Within ML-r2SCAN+rVV10 with HSE06 band edges, interstitial Se in CdHg2SeS2 (P21) (in the growth that favours it most) (remark: further charges may be stable) is found to have a formation energy with Fermi level in mid gap of 1.15 eV.
A dilute Ag solute in Ru (P63/mmc) was studied in ML-r2SCAN meta-GGA, where its heat of solution from its element equals 2.03 eV.
Zr3Ir on Si(001) was studied in ML-r2SCAN with HSE06 band edges (remark: this method failed a lab check), where its electron barrier equals 0.23 eV.
Sr₃Y₂BeSi₅ (I4/m) was studied in ML-r2SCAN meta-GGA, where its resistivity at 300 K equals 86 μΩ cm.
Within ML-r2SCAN meta-GGA, AcTaGeN₅ (P6/mmm) is found to have a formation energy of -0.66 eV per atom.
Within ML-r2SCAN meta-GGA, Sr₄Y₂Pb₉ (R3̄m) is found to have a shear modulus of 18.8 GPa.
Within ML-r2SCAN+rVV10, C₁₀H₁₂InN₈O (P1̄) is found to have a predicted band gap of 3.10 eV.
Within ML-r2SCAN meta-GGA, Fe3Co2B3 (I-42m) is found to have a formation energy of -0.21 eV per atom.
Within ML-r2SCAN+rVV10, amorphous Ta62Ni23P9Zn6 oxide (remark: a learned potential made the glass) is found to have a formation energy of -2.75 eV/atom.
Within ML-r2SCAN meta-GGA, Co₂Rh₃Pt₂ (Cmmm) is found to have a resistivity at 300 K of 10.8 μΩ cm.
Within ML-r2SCAN+rVV10 on a learned potential's paths, Te diffusing interstitially in CaTe (Fm3̄m) (path: the easiest) is found to have a migration barrier of 0.08 eV.
FeGe₂RuN (P4/mmm) was studied in ML-r2SCAN meta-GGA, where its shear modulus equals 85 GPa.
An I vacancy (V(I)) in O₁₀H₁₄Cu₂I₂N₄Se₂ (P2₁/c) was studied in ML-r2SCAN+rVV10 with HSE06 band edges (remark: further charges may be stable), where its transition level above valence band (0/-1) equals 2.39 eV.
CsCdCl₃ (P6₃/mmc) was studied in ML-r2SCAN+rVV10, where its hole mass equals 2.41 m_e.
Within ML-HSE06 hybrid DFT, Hf₂Cu₂PbC₄O₁₀ (Pnma) is found to have a predicted band gap of 3.31 eV.
BaSr₂HfO₅ (P1) was studied in ML-PBE0, where its formation energy equals -3.13 eV per atom.
Within ML-r2SCAN with HSE06 band edges, a Ti₃Sb contact to AlGaAs₂(001) (remark: this method failed a lab check) is found to have an electron barrier of 0.81 eV.
Within ML-r2SCAN+rVV10 with HSE06 band edges, a Sn(100) coating on spinel-type MgGa₂O₄(001) is found to have an electron barrier of 1.48 eV.
Within ML-r2SCAN meta-GGA, an isolated La solute atom in alpha-Cr is found to have a heat of solution from its element of 4.81 eV.
amorphous Si68Al15B10Zr7 oxynitride with 29% N was studied in ML-r2SCAN+rVV10 (remark: a learned potential made the glass), where its Young's modulus equals 112 GPa.
Within ML-r2SCAN+rVV10, LaPO₄ (C2/m) is found to have a formation energy of -3.30 eV per atom.
Within ML-r2SCAN meta-GGA, the (010) surface of Na₂MgTe₂ (Ibam) (from the bulk band edges) is found to have an ionization potential of 4.99 eV.
Lu₆Al₂C (P4/mmm) was studied in ML-r2SCAN meta-GGA, where its formation energy equals -0.40 eV per atom.
Within ML-HSE06 hybrid DFT, amorphous Al₁₇.₃Si₁₄.₆Mg₆.₅O₆₁.₆ (remark: a learned potential made the glass) is found to have a predicted gap with tail states of 5.42 eV.